# ML estimates for known or invented materials (not simulated directly)

β-Ga1.75In0.25O3–β-In0.5Al0.5GaO3 heterointerface on β-Ga2O3(−201) | an ML model of a dielectric-dependent hybrid + spin-orbit coupling (remark: this method failed a lab check) | valence band discontinuity ΔE_v (positive if higher in β-In0.25Ga1.75O3): -0.27 eV
β-Al1.5Ga0.5O3/β-Al1.25In0.25Ga0.5O3 on β-Al1.25Ga0.75O3(010) | an ML model of a dielectric-dependent hybrid + spin-orbit coupling (remark: this method failed a lab check) | valence band discontinuity ΔE_v (positive if higher in β-Al1.5Ga0.5O3): -0.01 eV
Pb0.5Sr0.5TiO3–Pb0.5Ca0.5HfO3 heterointerface on BaHf0.5Ge0.5O3(001) | an ML model of a dielectric-dependent hybrid + spin-orbit coupling (remark: this method failed a lab check) | valence band discontinuity ΔE_v (positive if higher in Sr0.5Pb0.5TiO3): -0.05 eV
PbHfO3–SrTiO3 heterointerface on LaScO3(001) | an ML model of a dielectric-dependent hybrid + spin-orbit coupling (remark: this method failed a lab check) | valence band discontinuity ΔE_v (positive if higher in PbHfO3): 0.46 eV